According to ML-r2SCAN+rVV10, amorphous Si42Al31Zr27 oxide (remark: a learned potential made the glass) has an E_form of -3.19 eV per atom. According to ML-r2SCAN+rVV10, amorphous As11Sb6In83 (remark: a learned potential made the glass) has an E_form of 0.00 eV per atom. At the ML-r2SCAN+rVV10 level, amorphous B39Y36Hf25 oxide (remark: a learned potential made the glass) shows an E_form of -3.39 eV per atom. At the ML-r2SCAN+rVV10 level, 83Ta₂O₅-17B₂O₃ glass (mol%) (remark: a learned potential made the glass) shows an E_form of -2.94 eV per atom. According to ML-r2SCAN+rVV10, Zr₂₇As₁₄Sb₇Se₅₂ glass (remark: a learned potential made the glass) has an E_form of -0.92 eV per atom. At the ML-r2SCAN+rVV10 level, Si₅₇S₃₀Se₁₃ glass (remark: a learned potential made the glass) shows an E_form of -0.25 eV per atom. At the ML-r2SCAN+rVV10 level, amorphous Zr39Cr27P25Li9 oxide (remark: a learned potential made the glass) shows an E_form of -2.91 eV per atom. According to ML-r2SCAN+rVV10, amorphous Ge62Zr38 oxide (remark: a learned potential made the glass) has an E_form of -2.43 eV per atom. At the ML-r2SCAN+rVV10 level, 81Y₂O₃-19Ta₂O₅ glass (mol%) (remark: a learned potential made the glass) shows an E_form of -3.70 eV per atom. According to ML-r2SCAN+rVV10, La₀.₇₆Si₀.₂₄O₀.₇₉₃N₀.₅₅₁ glass (remark: a learned potential made the glass) has an E_form of -2.69 eV per atom. At the ML-r2SCAN+rVV10 level, 87.6SiO₂-8.4Al₂O₃-3.9La₂O₃ glass (mol%) (remark: a learned potential made the glass) shows an E_form of -3.05 eV per atom. At the ML-r2SCAN+rVV10 level, 58.7Ta₂O₅-25.4BaO-15.9TiO₂ glass (mol%) (remark: a learned potential made the glass) shows an E_form of -3.14 eV per atom.